Estimated by a model fitted to DFT

yttrium dihydride (111) [Fm-3m]/Nb<sub>3</sub>Au(111) [Pm-3n] junction
functional: ML-predicted r2SCAN+rVV10
interfacial work of separation: 2.45 J/m^2

zinc orthostannate (100) [Imma] [spinel (110)]/Na<sub>3</sub>OCl(110) [Pm-3m] junction
functional: ML-predicted r2SCAN+rVV10
interfacial work of separation: 2.17 J/m^2

NbRu(101) [P4/mmm]/magnesium fluoride (100) [P4<sub>2</sub>/mnm] junction
functional: ML-predicted r2SCAN+rVV10
remark: this method failed a lab check: work of separation
interfacial work of separation: 1.46 J/m^2

P6/mmm BaAg5(10-10) on Fm-3m Cu(111)
functional: ML-predicted r2SCAN+rVV10
interfacial work of separation: 2.17 J/m^2

palladium(001)/Hf-terminated hafnium diboride (0001)
functional: ML-predicted r2SCAN+rVV10
remark: this method has passed no lab check, and failed one on pairs that react
interfacial work of separation: 5.95 J/m^2

trichromium silicide (110) [Pm-3n]/RuAl<sub>2</sub>(111) [Fddd] junction
functional: ML-predicted r2SCAN+rVV10
remark: this method failed a lab check: work of separation
interfacial work of separation: 4.42 J/m^2

chromium monoboride (010) [Cmcm]/tin(110) [I4<sub>1</sub>/amd] junction
functional: ML-predicted r2SCAN+rVV10
interfacial work of separation: 3.13 J/m^2

tungsten ditelluride (001) [Pmn2<sub>1</sub>]/Y<sub>3</sub>Ge<sub>4</sub>(001) [Cmcm] junction
functional: ML-predicted r2SCAN+rVV10
interfacial work of separation: 0.82 J/m^2

scandium diboride (10-11) [P6/mmm]/HfIr<sub>3</sub>(110) [Pm-3m] junction
functional: ML-predicted r2SCAN+rVV10
interfacial work of separation: 4.67 J/m^2

niobium disilicide (10-10) [P6<sub>2</sub>22]/zirconium monotelluride (10-10) [P-6m2] junction
functional: ML-predicted r2SCAN+rVV10
interfacial work of separation: 1.38 J/m^2

ruthenium(10-10) [P6<sub>3</sub>/mmc]/potassium magnesium fluoride (100) [Pm-3m] junction
functional: ML-predicted r2SCAN+rVV10
remark: this method failed a lab check: work of separation
interfacial work of separation: 0.84 J/m^2

Zn(0001) on CaSnO3(001) (orthorhombic perovskite structure)
functional: ML-predicted r2SCAN+rVV10
remark: this method failed a lab check: a work of adhesion's change between two substrates
interfacial work of separation: 1.02 J/m^2

P63/mmc Zr2InN(10-10) on Pm-3m Ni3Si(100)
functional: ML-predicted r2SCAN+rVV10
interfacial work of separation: 2.71 J/m^2

palladium(111)/rhodium silicide (110)
functional: ML-predicted r2SCAN+rVV10
remark: this method has passed no lab check, and failed one on pairs that react
interfacial work of separation: 3.82 J/m^2

HfRu(111) [Pm-3m]/yttrium disilicide (11-20) [P6/mmm] junction
functional: ML-predicted r2SCAN+rVV10
interfacial work of separation: 3.9 J/m^2

Ni(001) on V-ended V3Si(111) (A15 structure)
functional: ML-predicted r2SCAN+rVV10
remark: this method has passed no lab check, and failed one on pairs that react
interfacial work of separation: 4.77 J/m^2

titanium digermanide (010) [Fddd]/carbon(100) [Fd-3m] junction
functional: ML-predicted r2SCAN+rVV10
remark: this method failed a lab check: work of separation
interfacial work of separation: 2.78 J/m^2

V<sub>3</sub>B<sub>2</sub>(110) [P4/mbm]/barium stannate (110) [Pm-3m] junction
functional: ML-predicted r2SCAN+rVV10
remark: this method failed a lab check: work of separation
interfacial work of separation: 3.96 J/m^2

nickel carbide (10-14) [R-3c]/TiTc(100) [Pm-3m] junction
functional: ML-predicted r2SCAN+rVV10
interfacial work of separation: 4.57 J/m^2

titanium aluminide (101) [P4/mmm]/platinum(100) [Fm-3m] junction
functional: ML-predicted r2SCAN+rVV10
interfacial work of separation: 5.8 J/m^2

niobium diboride (0001) [P6/mmm]/LuIr<sub>2</sub>(111) [Fd-3m] junction
functional: ML-predicted r2SCAN+rVV10
interfacial work of separation: 6.07 J/m^2

dinickel silicide (100) [Pnma]/sodium oxide (111) [Fm-3m] junction
functional: ML-predicted r2SCAN+rVV10
remark: this method failed a lab check: work of separation
interfacial work of separation: 1.7 J/m^2

Cmcm YSi(111) on I4/m Ti5Te4(110)
functional: ML-predicted r2SCAN+rVV10
interfacial work of separation: 1.09 J/m^2

Fdd2 Y3Ge5(001) on Pm-3m NbIr3(100)
functional: ML-predicted r2SCAN+rVV10
interfacial work of separation: 5.23 J/m^2

copper(I) iodide (100) [F-43m]/silver gallium selenide (101) [I-42d] junction
functional: ML-predicted r2SCAN+rVV10
interfacial work of separation: 0.39 J/m^2

niobium diarsenide (001) [C2/m]/HgCdO<sub>2</sub>(11-1) [C2/m] junction
functional: ML-predicted r2SCAN+rVV10
remark: this method failed a lab check: work of separation
interfacial work of separation: 3.14 J/m^2

gallium(111) [Cmce]/cobalt(100) [Fm-3m] junction
functional: ML-predicted r2SCAN+rVV10
interfacial work of separation: 3.54 J/m^2

gallium selenide (0001) [P6<sub>3</sub>/mmc]/barium sulfide (100) [Fm-3m] junction
functional: ML-predicted r2SCAN+rVV10
interfacial work of separation: 0.3 J/m^2

BaAg<sub>5</sub>(10-10) [P6/mmm]/SrNbO<sub>3</sub>(010) [Pnma] junction
functional: ML-predicted r2SCAN+rVV10
interfacial work of separation: 1.2 J/m^2

lanthanum(111)/α-cristobalite-structured silica(001)
functional: ML-predicted r2SCAN+rVV10
remark: this method failed a lab check: a work of adhesion's change between two substrates
interfacial work of separation: 2.95 J/m^2

discandium carbide (0001) [P-3m1]/thorium(110) [Fm-3m] junction
functional: ML-predicted r2SCAN+rVV10
interfacial work of separation: 1.95 J/m^2

YPt<sub>2</sub>(100) [Fd-3m]/SrGa<sub>4</sub>(112) [I4/mmm] junction
functional: ML-predicted r2SCAN+rVV10
interfacial work of separation: 2.33 J/m^2